Estimates, from a fitted model

Columns: ML-estimated transverse sound velocity [km/s]; ML-estimated Debye temperature [K]; ML-estimated volume per atom [Å³]; ML-estimated compression modulus [GPa]; ML-estimated linear thermal expansion coefficient [ppm/K]
MnNiAgSb: 1.55 184 15.99 92 17.0
Fe4HoIn12: 2.26 250 20.4 80 16.9
Hg0.92Fe0.08S: 1.36 147 23.8 48.8 12.0
Mg13Ti3 (R3c): 3.24 381 21.9 47.9 19.6
Mn2SiH2O5: 3.26 490 10.40 80 10.0
TaN2H: 3.01 394 10.28 146 7.8
SiAs4O8: 2.35 309 14.80 27.9 22.4
CoGd2S4 (Pnma): 2.56 292 20.6 79 12.6